P-3m1 Ag2F(01-11) on R3m BaTiO3(11-20) / ML-r2SCAN+rVV10 / interfacial dipole: 0.43 eV
cubic PbSe (100) with a hexagonal TaSi₂ (10-11) overlayer, lattice match 4 / ML-r2SCAN+rVV10 / interfacial dipole: 0.72 eV
tetragonal SrMoO₄ (101) with a tetragonal AlInP₂ (112) [zincblende (110)] overlayer, lattice match 2 / ML-r2SCAN+rVV10 / interfacial dipole: 2.25 eV
rhombohedral BiAlO₃ (11-20) with a hexagonal Nd (0001) overlayer / ML-r2SCAN+rVV10 / interfacial dipole: -0.96 eV
R-3m KTbS2(10-14) on P-3m1 La2O3(0001) / ML-r2SCAN+rVV10 / interfacial dipole: 0.22 eV
rhombohedral Al₂O₃ (01-12) with a hexagonal Si₃N₄ (11-20) overlayer, lattice match 3 / ML-r2SCAN+rVV10 / interfacial dipole: 1.74 eV
R3m BaTiO3(11-20) on I23 Bi12SiO20(110) / ML-r2SCAN+rVV10 / interfacial dipole: 0.10 eV
rhombohedral Y₆WO₁₂ (10-11) with a cubic KBr (100) overlayer, lattice match 2 / ML-r2SCAN+rVV10 / interfacial dipole: -0.36 eV
hexagonal CaIn₂P₂ (0001) with a hexagonal AlN (10-10) overlayer / ML-r2SCAN+rVV10 / interfacial dipole: -0.51 eV
hexagonal NaO (10-10) with a tetragonal Pb₂ZrTiO₆ (110) [perovskite (100)] overlayer / ML-r2SCAN+rVV10 / interfacial dipole: 1.61 eV
trigonal La₂O₃ (0001) with a monoclinic MoO₂ (100) overlayer / ML-r2SCAN+rVV10 / interfacial dipole: 0.95 eV
monoclinic PrNbO₄ (010) with a cubic GaP (110) overlayer / ML-r2SCAN+rVV10 / interfacial dipole: 1.03 eV
cubic CsAu (100) with a hexagonal Ti₃SiC₂ (0001) overlayer / ML-r2SCAN+rVV10 / interfacial dipole: 0.91 eV
hexagonal SrAgP (0001) with a hexagonal BN (0001) overlayer / ML-r2SCAN+rVV10 / interfacial dipole: -0.34 eV
R-3m NiCl2(0001) on P63mc Al4SiC4(10-10) / ML-r2SCAN+rVV10 / interfacial dipole: 0.76 eV
Fd-3m Ge(110) on I4/mmm Ba2ZrS4(101), fit 3 / ML-r2SCAN+rVV10 / interfacial dipole: 1.39 eV
cubic ZrO₂ (110) with a cubic CaF₂ (111) overlayer / ML-r2SCAN+rVV10 / interfacial dipole: 0.00 eV
orthorhombic TcP₃ (100) with a cubic NbC (100) overlayer / ML-r2SCAN+rVV10 / interfacial dipole: -1.23 eV
cubic Li₃Sb (111) with a tetragonal SrS₂ (001) overlayer / ML-r2SCAN+rVV10 / interfacial dipole: 1.86 eV
Pm-3m TbMg(110) on Fd-3m MgSc2S4(110) / ML-r2SCAN+rVV10 / interfacial dipole: -0.30 eV
Immm K2PtS2(001) on Fd-3m Ge(110) / ML-r2SCAN+rVV10 / interfacial dipole: -2.75 eV
cubic SrSe (100) with a cubic TiN (100) overlayer / ML-r2SCAN+rVV10 / interfacial dipole: 0.30 eV
I-42d AgInSe2(101) on P-3m1 Ge2As2Te5(0001) / ML-r2SCAN+rVV10 / interfacial dipole: 0.56 eV
tetragonal ZnF₂ (100) with an orthorhombic Pd₂B (010) overlayer / ML-r2SCAN+rVV10 / interfacial dipole: -1.15 eV
rhombohedral RbLuO₂ (10-14) with a trigonal CaI₂ (0001) overlayer / ML-r2SCAN+rVV10 / interfacial dipole: 0.12 eV
P4/ncc Sr3SiO5(101) on P63mc GaN(11-20) / ML-r2SCAN+rVV10 / interfacial dipole: -1.55 eV
rhombohedral CaPdF₆ (01-12) with a rhombohedral ZnPdF₆ (0001) overlayer / ML-r2SCAN+rVV10 / interfacial dipole: 1.36 eV
orthorhombic ScAlN₂ (010) [wurtzite (10-10)] with a cubic Pd (110) overlayer / ML-r2SCAN+rVV10 / interfacial dipole: 1.80 eV
Cmc21 Mg2PN3(100) on Pm-3m LaAlO3(110) / ML-r2SCAN+rVV10 / interfacial dipole: -0.51 eV
cubic FeSi (110) with a rhombohedral PdCoO₂ (01-12) overlayer / ML-r2SCAN+rVV10 / interfacial dipole: -0.22 eV
tetragonal Ag₂ZnSnS₄ (001) with a monoclinic LaTaO₄ (100) overlayer / ML-r2SCAN+rVV10 / interfacial dipole: -0.80 eV
cubic MnSe (100) with a trigonal Ag₂F (10-10) overlayer / ML-r2SCAN+rVV10 / interfacial dipole: 0.35 eV